Output of a DFT surrogate for real and hypothetical materials (not calculations)

Formula & Symmetry & Theory & Total (electronic + ionic) dielectric constant \\
\hline
Co2Zr2Se7 & Pnma & ML-r2SCAN & 22.2 \\
Ca6ScAlSb6 & P6_3mc & ML-r2SCAN and r2SCAN+rVV10 & 17.3 \\
CuNiO2 & C2/m & ML-r2SCAN+U and HSE06 & 10.2 \\
Ba4SrGe2N6 & P-1 & ML-r2SCAN & 24.9 \\
Ca2CoWO6 & Fm-3m & ML-PBEsol+U & 31.2 \\
Sr4Ru2O9 & P2_1/c & ML-r2SCAN and HSE06 & 18.7 \\
HgGa2P3H3Po & Cmc2_1 & ML-HSEsol & 11.3 \\
ZnSiP2 & I-42d & ML-r2SCAN & 11.2 \\